Learned estimates of DFT results for real and hypothetical materials.

Task: estimate the ML model of a dielectric-dependent hybrid + spin-orbit coupling result for PbZr0.5Sn0.5O3/Ba0.5Pb0.5SnO3 on BaSnO3(001) (remark: this method failed a lab check).
Answer: CBO (second layer − the first layer) -1.26 eV